Machine-learning estimates, not calculations

Q: What does ML-estimated r2SCAN+rVV10 give for a film of NbGa3(101) on magnesium tungstate (010) (remark: this method failed a lab check: work of separation)?
A: The work of separation is 0.6 J/m².

Q: What does ML-estimated r2SCAN+rVV10 give for a film of titanium diboride (10-12) on hafnium(10-10)?
A: The work of separation is 4.97 J/m².

Q: What does ML-estimated r2SCAN+rVV10 give for a film of rhodium(100) on La2TiO5(001) (remark: this method failed a lab check: work of separation)?
A: The work of separation is 1.68 J/m².

Task: estimate the ML-estimated r2SCAN+rVV10 result for the osmium diboride (110) (ruthenium diboride structure)–zirconium(0001) interface (remark: this method has passed no lab check, and failed one on pairs that react).
Answer: work of separation 5.07 J/m²

Task: estimate the ML-estimated r2SCAN+rVV10 result for a film of Ni3Ge(110) on hexagonal gallium nitride (11-20) (remark: this method failed a lab check: work of separation).
Answer: work of separation 2.63 J/m²

Task: estimate the ML-estimated r2SCAN+rVV10 result for I4/mmm Pt2Si(101) on R-3m RbHoO2(0001) (remark: this method failed a lab check: work of separation).
Answer: work of separation 0.54 J/m²

Task: estimate the ML-estimated r2SCAN+rVV10 result for a film of AlGaAs2(112) [zincblende (110)] on strontium hafnate (001).
Answer: work of separation 1.62 J/m²

Q: What does ML-estimated r2SCAN+rVV10 give for a film of YCuO2(11-20) on sodium bromide (100)?
A: The work of separation is 0.57 J/m².

Q: What does ML-estimated r2SCAN+rVV10 give for a film of cubic gallium nitride (111)A on cubic zirconia(111)?
A: The work of separation is 2.11 J/m².

Task: estimate the ML-estimated r2SCAN+rVV10 result for a film of hafnium digermanide (021) on SrNbO3(100).
Answer: work of separation 1.99 J/m²

Q: What does ML-estimated r2SCAN+rVV10 give for I4/mmm Mn2Au(110) on I41/amd BaCu2O2(001) (remark: this method failed a lab check: work of separation)?
A: The work of separation is 1.24 J/m².

Q: What does ML-estimated r2SCAN+rVV10 give for P63/mmc Ti3SiC2(0001) on Pm-3m AuZn(110)?
A: The work of separation is 3.86 J/m².

Task: estimate the ML-estimated r2SCAN+rVV10 result for P-6m2 ZrTe(10-10) on I41/a SrMoO4(001) (remark: this method failed a lab check: work of separation).
Answer: work of separation 0.43 J/m²

Task: estimate the ML-estimated r2SCAN+rVV10 result for a film of zinc silicon nitride (010) on indium nitride (0001)B.
Answer: work of separation 1.93 J/m²

Q: What does ML-estimated r2SCAN+rVV10 give for a film of Mo3Ga(111) on copper germanium telluride (101)?
A: The work of separation is 3.26 J/m².

Q: What does ML-estimated r2SCAN+rVV10 give for a film of manganese sulfide (100) on magnesium silicon nitride (100)?
A: The work of separation is 1.16 J/m².